Estimated by a model fitted to DFT

| Crystal | Theory | Remark | W_sep [J/m²] |
|---|---|---|---|
| boron arsenate (100) (I-4) covered by TaNi2(001) (I4/mmm) | ML-estimated r2SCAN+rVV10 | this method failed a lab check: work of separation | 0.87 |
| rhodium(001)/YB-terminated aluminium diboride-structured yttrium diboride (11−21) | ML-estimated r2SCAN+rVV10 | this method has passed no lab check, and failed one on pairs that react | 4.86 |
| lithium sulfide (111) (Fm-3m) covered by iron(110) (Im-3m) | ML-estimated r2SCAN+rVV10 | this method failed a lab check: work of separation | 0.67 |
| CuPd(110)/W5Si3-structured pentatungsten trisilicide (101) | ML-estimated r2SCAN+rVV10 | this method has passed no lab check, and failed one on pairs that react | 3.89 |
| zinc indium selenide (100) (I-4) covered by lead titanate (110) (Pm-3m) | ML-estimated r2SCAN+rVV10 | - | 0.25 |
| samarium(0001) (P6_3/mmc) covered by platinum manganese (110) (P4/mmm) | ML-estimated r2SCAN+rVV10 | - | 2.99 |
| Nb2AlC(0001) (P6_3/mmc) covered by PmPo(100) (Fm-3m) | ML-estimated r2SCAN+rVV10 | - | 2.44 |
| Cmcm YGe(001) on P63/mmc Ti2GaC(0001) | ML-estimated r2SCAN+rVV10 | - | 2.91 |
| thorium tetrachloride (001) (I4_1/amd) covered by calcium hydride chloride (001) (P4/nmm) | ML-estimated r2SCAN+rVV10 | - | 0.36 |
| F-43m InP(100) on P4/nmm CaHCl(001) | ML-estimated r2SCAN+rVV10 | - | 0.21 |
| tin niobate (001) (C2/c) covered by antimony(0001) (R-3m) | ML-estimated r2SCAN+rVV10 | this method failed a lab check: work of separation | 0.3 |
| P4/mbm V3B2(100) on P63/mmc V2AlC(0001) | ML-estimated r2SCAN+rVV10 | - | 5.21 |
| vanadium monoboride (001) (Cmcm) covered by Co2MnGe(100) (Fm-3m) | ML-estimated r2SCAN+rVV10 | - | 5.53 |
| R3c BiFeO3(11-20) on Ia-3 Pr2O3(110) | ML-estimated r2SCAN+rVV10 | - | 1.84 |
| hafnium oxide (11-1) (P2_1/c) covered by Nb3B4(001) (Immm) | ML-estimated r2SCAN+rVV10 | this method failed a lab check: work of separation | 2.26 |
| V3Sb(110) (Pm-3n) covered by tungsten(110) (Pm-3n) | ML-estimated r2SCAN+rVV10 | - | 6.52 |